These calculated values have been blurred a little, so none is exact

monoclinic HfO2 (space group P21/c), Al on Hf's site next to Lu on Hf's site | approximate HSE (remark: the host may rearrange around Al_Hf–Lu_Hf(+1); a lower state of Al_Hf–Lu_Hf(+1) may be missing; the host may rearrange around Al_Hf(+1)) | E_bind ((Al(Hf)-Lu(Hf)) (q = +1) from Al(Hf) (q = +1) + Lu(Hf) (q = 0), > 0 is attractive) 1.71 eV